crystal & symmetry & theory & states at Fermi level with spin-orbit coupling [per eV per atom] \\
\hline
Ta4SnC2 & Cmc21 & ML-r2SCAN & 0.341 \\